These notes report only estimates from a machine-learned model of what the named methods would give, not calculations or measurements. Some random noise has been added.

For an interface between Y (hcp) and Si(110) containing manganese at an interstitial site (remark: an idealized interface), we find the ML-estimated r2SCAN meta-GGA segregation energy per atom (most stable interface position minus a position inside the semiconductor) to be -2.5 eV.
For the E_b (energy released on pairing) for neutral defects for the complex formed by a H substitutional on Si and a Zr substitutional on Si in zinc-blende SiGe (compositionally ordered alloy), the ML-estimated HSE06 hybrid DFT value is 1.7 eV.
Here the interfacial segregation energy (energy at the preferred interface site, taking the semiconductor interior as zero) for the beryllium-on-Si substitution at the boundary between Si(110) and a film of CuTe (remark: an idealized interface) is given by ML-estimated r2SCAN meta-GGA as -2.0 eV.
Going by ML-estimated r2SCAN meta-GGA, the dopant segregation energy for nitrogen substituting for Si in the interfacial region of Mo/Si(111) (remark: an idealized interface) should be -2.3 eV.
Within the ML-estimated HSE06 hybrid DFT approximation, the overall cluster binding energy (all species neutral, positive when more stable than the fully separated parts) for a vacancy decorated with two P and one Be on adjacent substitutional sites in diamond cubic Si (Fd-3m, no. 227) takes the value 4.84 eV.
In the case of the Se–Nb complex (Se_O–Nb_i) in hafnon (HfSiO4), the E_bind (neutral defects, positive if bound) from ML-estimated HSE06 hybrid DFT is 0.3 eV.
